Estimates, from a fitted model

# ML-estimated average volume per atom [Å^3]; ML-estimated Debye temperature [K]
NdSiAg, 21.3 308
AuBi2Pr0.85Nd0.15, 26.7 153
Rb2MoF6 (Fm-3m), 17.58 221
NaLiSe, 20.3 324
Cs<sub>8</sub>Mg<sub>7</sub>P<sub>2</sub>O<sub>16</sub>, 17.61 303
NiTiN<sub>2</sub>, 9.29 646
NaSbLi2, 20.7 324
Rb<sub>2</sub>SnI<sub>6</sub>O<sub>18</sub>, 16.65 209
SmCa<sub>4</sub>Cu<sub>3</sub>O<sub>12</sub>, 12.29 465
TeAsRh, 19.31 350
H2C18I2NO2F5, 13.90 196
H<sub>4</sub>Ni<sub>3</sub>Te, 9.13 333
La5Ag3Ga2Se6O30, 13.96 334
Li<sub>2</sub>Mo<sub>9</sub>Te<sub>11</sub>, 24.2 184
Ca<sub>0.6</sub>Ba<sub>0.4</sub>AlBO<sub>4</sub>, 13.07 456
KZn2SiP3O12, 13.38 430